Calculated results with some random noise added

approximate HSE06 gives the point defect V_O in monoclinic HfO2 a charge-state transition level (−1/−2) referenced to the VBM of 6.13 eV.